Surrogate-model predictions

| crystal | theory | remark | result |
|---|---|---|---|
| cubic ZrN(100)/cubic BaTe(100) junction | ML-predicted r²SCAN+rVV10 | this method failed a lab check: work of separation | interface separation energy 0.7 J/m² |
| B2 TiTc(100)/fluorite-type DyH₂(111) junction | ML-predicted r²SCAN+rVV10 | - | interface separation energy 2.7 J/m² |
| Al(001) coating on α-cristobalite-structured SiO₂(001) | ML-predicted r²SCAN+rVV10 | this method failed a lab check: a work of adhesion's change between two substrates | work of interfacial separation per unit area 1.81 J/m² |
| tetragonal TiAl(101)/cubic CoSi(110) junction | ML-predicted r²SCAN+rVV10 | - | interface separation energy 3.25 J/m² |
| tetragonal MgAs₄(100)/cubic MgSe(100) junction | ML-predicted r²SCAN+rVV10 | - | interface separation energy 0.3 J/m² |
| rhombohedral BiI₃(0001)/rhombohedral Bi₂Se₃(0001) junction | ML-predicted r²SCAN+rVV10 | - | interface separation energy 0.25 J/m² |
| tetragonal Co₂B(101)/orthorhombic Ru₂Si(001) junction | ML-predicted r²SCAN+rVV10 | - | interface separation energy 4.14 J/m² |
| rhombohedral Ti₅Al₂C₃(0001)/α-Al(100) junction | ML-predicted r²SCAN+rVV10 | - | interface separation energy 3.91 J/m² |
| L12 ThRh₃(111)/cubic FeNi₃(111) junction | ML-predicted r²SCAN+rVV10 | - | interface separation energy 3.77 J/m² |
| hexagonal Ru₇B₃(0001)/cubic Ar(111) junction | ML-predicted r²SCAN+rVV10 | this method failed a lab check: work of separation | interface separation energy 0.23 J/m² |
| γ-Sr₂GeSe₄(100)/cubic PbS(110) junction | ML-predicted r²SCAN+rVV10 | - | interface separation energy 0.63 J/m² |
| orthorhombic Al₄CO₄(110)/monoclinic MgWO₄(010) junction | ML-predicted r²SCAN+rVV10 | - | interface separation energy 1.43 J/m² |
| ZrSi2-type HfGe₂(010)/trigonal SiTe₂(0001) junction | ML-predicted r²SCAN+rVV10 | - | interface separation energy 1.76 J/m² |
| Fm-3m HfN(100) on Cmc21 WP2(021) | ML-predicted r²SCAN+rVV10 | - | interface separation energy 2.53 J/m² |
| cubic Ir(110)/monoclinic MoO₂(101̄) junction | ML-predicted r²SCAN+rVV10 | - | interface separation energy 2.91 J/m² |
| hexagonal AuSn(0001)/tetragonal WO₃(001) junction | ML-predicted r²SCAN+rVV10 | this method failed a lab check: work of separation | interface separation energy 0.62 J/m² |